Surrogate-model predictions

Si (elemental silicon), hydrogen–phosphorus complex (Hᵢ–P_Si) / estimated HSE06 (remark: shallow levels aren't counted) / (0/+2) CTL above the VBM 0.08 eV
h-BN in P63/mmc, Cl on N's site next to Ga on N's site / ML-predicted HSE06 (remark: shallow levels aren't counted) / (+1/+2) CTL above the VBM 2.08 eV
alpha-quartz SiO2 in P3221, Y on Si's site next to interstitial O / ML-predicted HSE06 (remark: shallow levels aren't counted) / (+1/+2) CTL above the VBM 0.69 eV
m-hafnium(IV) oxide, nitrogen–calcium complex (Nᵢ–Ca_Hf) / surrogate HSE06 (remark: shallow levels aren't counted) / (-3/-1) CTL above the VBM 3.22 eV
GaN (gallium mononitride), sulfur–manganese complex (S_N–Mn_Ga) / estimated HSE06 (remark: shallow levels aren't counted) / (0/+1) CTL above the VBM 1.22 eV
AlAs (aluminium arsenide), vacancy–barium complex (V_Al–Ba_Al) / ML-predicted HSE06 (remark: shallow levels aren't counted) / (0/+1) CTL above the VBM 0.5 eV
α-Al2O3 in R-3c, La on Al's site next to interstitial Cl / surrogate HSE06 (remark: shallow levels aren't counted) / (+1/+2) CTL above the VBM 0.59 eV
4H-carborundum in No. 186, oxygen–cadmium complex (O_C–Cd_C) / ML-estimated HSE06 (remark: shallow levels aren't counted) / (+1/+2) CTL above the VBM 0.65 eV